Calculated results with some random noise added

Within approximate HSE06, the Si vacancy immediately neighbouring a vacancy left by a missing O atom in zircon, ZrSiO4 (remark: v_O–v_Si(+2) can rearrange into a lower defect; the host may rearrange around v_O–v_Si(+2); v_O–v_Si can rearrange into a lower defect; v_Si(0) can rearrange into a lower defect; the host may rearrange around v_Si(0); v_Si can rearrange into a lower defect) is found to have a binding energy of the +2 complex of 3.28 eV.
Interstitial F beside Sn on the Ga site in wurtzite GaN (space group P63mc) was studied in approximate HSE06, where its transition level above valence band (+1/0) equals 0.03 eV.
Within approximate HSE06, a nearest-neighbor pair of a N_O substitution and a Ge_Si substitution in α-quartz SiO2 (space group P3221) is found to have a +1/0 level below the conduction band minimum of 7.07 eV.
Within approximate HSE06, a complex of a vacancy left by a missing Zr atom and F occupying one O site at nearest-neighbour separation in Hf0.5Zr0.5O2 in hafnia's polar orthorhombic form, with Hf and Zr in alternate (001) planes (remark: the host may rearrange around F_O–v_Zr(0); F_O–v_Zr can rearrange into a lower defect) is found to have a E(0/-1) − E_VBM of 1.63 eV.
Within approximate HSE06, the Fe_Ga substitutional defect with one Al atom in place of a host Ga atom as its nearest neighbour in beta-Ga2O3 (space group C2/m) is found to have an association energy for Al_Ga(0) + Fe_Ga(0) → Al_Ga–Fe_Ga(0) of -0.21 eV.
The Sn_C-Sn_C pair in diamond was studied in approximate HSE06 (remark: Sn_C–Sn_C(+2) may not be converged; Sn_C–Sn_C(+1) may not be converged), where its transition level for +2/+1 relative to the VBM equals 1.05 eV.
Within approximate HSE06, Ga on As's site next to interstitial H in zinc-blende GaAs is found to have a complex binding energy, Ga_As(-2) + H_i(+1) → Ga_As–H_i(-1) of 1.78 eV.
Within approximate HSE06, the 1NN complex of Mg on the Hf sublattice with an interstitial H atom in monoclinic HfO2 is found to have a transition level below conduction band (-1/-3) of 1.01 eV.
Within approximate r2SCAN, interstitially diffusing Ar carrying total charge 0 in litharge-type SnO (remark: The lowest form's or the saddle's largest moves, in the smaller cell and then in HSE06, add up to over 0.8 Å, so HSE06's value is less sure) is found to have a kinetic barrier to long-range diffusion (within the (0 0 1) plane) of 0.35 eV.
Within approximate HSE06, a single Pt atom replacing Si and the Na_i defect on neighbouring sites in diamond cubic Si (space group Fd-3m) is found to have a fixed-charge binding energy for Pt_Si(-1) + Na_i(+1) → Pt_Si–Na_i(0) of 1.04 eV.
One Si atom in place of a host In atom immediately neighbouring the C-on-O substitution in bixbyite In2O3 was studied in approximate HSE06 (remark: C_O–Si_In(+5) has rearranged away from the named sites; C_O–Si_In(+5) may not be converged; C_O(+6) may not be converged), where its binding energy evaluated at mid-gap equals 0.55 eV.
Substitutional C on the Si sublattice beside substitutional As on the Si sublattice in SiGe, ordered as zinc blende (the real alloy is random) was studied in approximate HSE06 (remark: As_Si–C_Si(+1) can rearrange into a lower defect; at or just beyond a band edge in HSE06), where its distance of the +1/0 level below the conduction band equals -0.09 eV.
Substitutional silicon on the aluminum sublattice beside substitutional magnesium on the aluminum sublattice in rhombohedral LaAlO3 was studied in approximate HSE06, where its transition level below conduction band (+1/0) equals 5.14 eV.
The nearest-neighbour pair of the V_O defect and Sc occupying one Zr site in m-ZrO2 was studied in approximate HSE06, where its E_B (neutral) equals 4.39 eV.
Within approximate HSE06, a complex of N at an O site and interstitial Cu in α-Al2O3 (remark: the host may rearrange around N_O–Cu_i(-2)) is found to have a ε(0/-2) − E_V of 7.53 eV.
The Hf_Al-V_Al pair in wurtzite AlN was studied in approximate HSE06 (remark: v_Al can rearrange into a lower defect), where its binding energy of the neutral pair equals 4.38 eV.